None of the values below was calculated or measured; each is a machine-learned estimate of what the named method would yield. Some random noise has been added.

In the ML-predicted HSE06 description of the nearest-neighbour pair of the Ca-on-Ge substitution and substitutional Ti on the Ge site in germanium, the pair binding energy (neutral charge states, negative if unbound) is 2.34 eV.
ML-predicted HSE06 predicts the neutral-pair binding energy for the first-neighbour pair formed by one Au atom in an interstitial position and the Na-on-Ge substitution in SiGe to be 3.5 eV.
For the F_O substitutional defect adjacent to the S-on-O substitution in α-Al2O3 (remark: all defects neutral), the binding energy expected from ML-predicted HSE06 is about 0.4 eV.
Note that the ML-predicted HSE06 defect-pair binding energy (all species neutral, positive for attraction) for Mn substituting for Ge paired with Ta occupying one Si site at nearest-neighbour distance in SiGe (F-43m) is 2.7 eV.
We report the ML-predicted r2SCAN+rVV10 relaxed film-substrate work of separation for TiN(001) on tungsten carbide-type TaN(10-10) with N impurities at 7.1e14 cm⁻² between them (remark: this method has passed no lab check, and failed one on pairs that react) as 0.5 J/m².
Based on ML-predicted r2SCAN, the relaxed work of separation for Mo(110) on B-ended TiB2(0001) (aluminium diboride structure) with 1.3e15 N atoms per square centimetre where the two meet (remark: not checked against measurements) is estimated at 2.1 J/m2.
Our ML-predicted HSE06 estimate of the vacancy-dopant cluster binding energy (amount by which the neutral cluster lies below all its isolated neutral parts) for a vacancy with one C and one Sn on neighbouring lattice sites in silicon is about 1.83 eV.
For an interface holding 3/4 ML of O between Al(111) and rutile-type MgF2(110) (remark: this method failed a lab check: a work of adhesion's change between two substrates), the interfacial work of separation (both surfaces relaxed, impurity retained by the one that binds it more strongly) at the ML-predicted r2SCAN+rVV10 level of theory is 0.9 J/m².
System: Sb on the Se sublattice immediately neighbouring substitutional Zr on the Zn site in zinc-blende ZnSe; functional: ML-predicted HSE06; neutral-pair binding energy (positive when the pair is more stable than its separate neutral parts): 2.76 eV.
